Machine-learning estimates for possibly hypothetical materials (not first-principles results):

With ML-r²SCAN with HSE06 band edges, we obtain for Sn on As's site in BeHgGeAs4 in Pm (in the growth that favours it most) (remark: further charges may be stable) a defect formation energy at mid-gap of 0.9 eV.